Estimates, from a fitted model

For each compound: ML-estimated highest phonon frequency [cm-1]; ML-estimated thermal conductivity [W/(m K)]
Te16W4Ir3 [C2/m] is 240 2.3
Ca0.33V1.6Mn0.4O5 is 960 2.4
BaHf5O11 is 790 2.6
Eu4PdC3 is 650 2.8
Fe0.98Al0.02ClO is 640 7.8
tetragonal AgInSnS4 [I-4] is 350 1.0
tetragonal K3BiO8 [I-42m] is 780 1.3
Na2La2Si3O10 is 1000 2.1
Ba2O6OsSr is 770 1.8
Fe0.99Mn0.01Si is 450 10
H6Ge6Se is 1600 3.4
NaTa2.8I0.2O8 is 940 2.6
SrReH9 is 2100 2.2
GaSb0.64P0.36 is 340 9
LiGdAlTl2F9 is 600 0.9
LiFe9MnV7O28 is 770 4.4
Sm2CdPdO6 is 620 2.3
Co2FeBi0.9B0.1O6 is 740 3.7
RbGe2AuC2 is 1200 2.7
Hg3PS2.4BrO1.6 is 920 0.51
Ge8Pb4CS2O21 is 1100 1.5
Li3La3Nd4C12O18 is 1600 2.1
Ca2CuWO6 is 870 2.5
EuO6 is 1300 1.9